Task: estimate the ML-DFT (r2SCAN) result for the (115) face of Fe1 Ir2 Ni2 (P-4m2).
Answer: adsorption energy of CO by r2SCAN -2.3 eV

Q: What does ML-RPBE give for the (213) face of potassium tetraoxorhenate(VII) (I4<sub>1</sub>/a)?
A: The adsorption energy of H by RPBE is 0.9 eV.

Task: estimate the ML model of the study of adsorption in HSE06 (starting from r²SCAN+rVV10's structures) result for the (11-1) face of Cu1 Ni2 O4 (C2/m).
Answer: adsorption energy of CO by HSE06 -0.8 eV

Task: estimate the ML-RPBE result for the (0001) surface of SnSe2 (P-3m1).
Answer: adsorption energy of H by RPBE 0.9 eV

Task: estimate the ML-RPBE result for the (10-1) surface of Na5W14O44 (P-1).
Answer: adsorption energy of CO by RPBE -0.7 eV

Q: What does ML-DFT (r2SCAN) give for the (10-1) surface of Sr6Ag2N (P21/c)?
A: The adsorption energy of O by r2SCAN is -2.7 eV.

Task: estimate the ML model of the study of adsorption in HSE06 (starting from r²SCAN+rVV10's structures) result for the (100) face of C4 O14 Os3 (Cmmm).
Answer: adsorption energy of H2O by HSE06 -0.9 eV

Task: estimate the ML-RPBE result for the (311) face of MgCu2-type ZrW<sub>2</sub>.
Answer: adsorption energy of OOH by RPBE 1.5 eV

Q: What does an ML model of the study of adsorption in HSE06 (starting from r²SCAN's structures) give for the (0001) face of Hf1 Sn4 Ti6 (P-6m2)?
A: The adsorption energy of CO by HSE06 is -3.1 eV.

Task: estimate the ML-RPBE result for the (150) face of Al3 Lu1 Mn1 (Cmcm).
Answer: adsorption energy of OH by RPBE -1.5 eV

Q: What does an ML model of the study of adsorption in HSE06+D4 (starting from r²SCAN's structures) give for the (01-12) surface of Na2Pt3As (R-3m)?
A: The adsorption energy of O by HSE06+D4 is 0.9 eV.

Q: What does ML-RPBE give for the (001) surface of Zn2TeSe (P-4m2)?
A: The adsorption energy of H by RPBE is 1.5 eV.